ML-r2SCAN meta-GGA predicts that the a-SiO₂/a-HfO₂ interface with Na–Ta oxide interlayer (cation ratio 75:25) (remark: a learned potential made the glass; this method failed a lab check; the HfO2 is largely crystalline) has a threshold shift of -1.332 V. ML-r²SCAN+rVV10 gives the TaS₂I₂ bilayer (remark: this method failed a lab check) a work of separation of 0.227 J/m². ML-r²SCAN+rVV10 gives Ta₂Si(211) on a Bi₂O₂Se(112) substrate (remark: this method failed a lab check) a work of separation of 2.35 J/m². ML-r²SCAN+rVV10 predicts that P63mc BeO(11-20) on I41/a ZrGeO4(001) (remark: this method failed a lab check) has a work of separation of 1.50 J/m². ML-r2SCAN meta-GGA gives InSbSe₃ (space group Cmc2₁) an electronic permittivity by r2SCAN of 11.8. ML-r²SCAN+rVV10, quasi-harmonic to first order gives CaCdGe2As4 (space group I-4) a mean linear thermal expansion at 300 K by r2SCAN of 6.3 10⁻⁶/K. ML-r²SCAN+U gives the ZnCrTeS₃O₃(101̄2) surface (space group P6̄m2) a surface energy of 0.33 J/m². an ML model of a learned potential predicts that amorphous Al₀.₇La₀.₂₂Si₀.₀₈Ox has a density of 3.81 g/cm³. ML-r²SCAN+U+rVV10 gives the Ca₆Co₃RhO₁₂(010) surface (space group P1̄) a surface energy of 1.18 J/m². ML-r²SCAN+rVV10 gives the HgZnSe₂(110) surface (space group I4̄2d) an ionization potential of 5.77 eV. ML-r²SCAN+U predicts that Eu2Co(SO4)2(PuO3)2 (space group P-1) has an energy of formation of -2.62 eV per atom. ML-r²SCAN with HSE06 band edges predicts that Gd5Si3 on AlN(0001) (remark: this method failed a lab check; 4f levels left out) has an electron barrier of 2.02 eV. ML-r²SCAN+rVV10 predicts that SnCa₂S₃ (space group P3̄m1) has a bulk modulus of 62 GPa. ML-r2SCAN meta-GGA predicts that Rb₂NaBiF₆ (space group C2/m) has an electronic permittivity of 2.26. ML-r²SCAN on a learned potential's paths gives In migration by the vacancy mechanism in GaIn7N8 (space group Cm) (charge: 3, path: the easiest) a migration barrier of 1.68 eV. ML-r2SCAN meta-GGA gives Ru₈Ir (space group I4/mmm) a plasma frequency of 7.72 eV.